Rough figures, taken from calculations and perturbed at random

[approximate DFT-HSE06] hexagonal La2O3 in P-3m1, pair made of a La vacancy and a substitutional N impurity at the O site: pairing energy for n-type limit, E_F = E_c (positive means attraction) = -0.76 eV
[approximate DFT-HSE06] GaN (gallium nitride), pair made of a substitutional Mn impurity at the Ga site and a substitutional Be impurity at the Ga site: (-1/-2) double acceptor level above the valence band = 2.1 eV